Values estimated by a neural network for materials that may not exist (not first-principles results)

[ML-DFT (r2SCAN)] hexagonal MgZrS2 (magnesium zirconium sulfide) [P63/mmc], (10-13) surface: surface energy γ = 1.24 J/m²
[ML-DFT (r2SCAN)] orthorhombic Mg11BeTi24O60 (magnesium beryllium titanium oxide) [Imm2]: estimated band gap = 3.31 eV
[ML-r2SCAN+rVV10] BL CuCl(OH) (remark: this method failed a lab check): interlayer separation energy = 0.449 J/m²
[ML-RPBE] (102)-oriented monoclinic Zr6Fe40B9Se3 surface [P2]: E_ads(H) from RPBE = -0.69 eV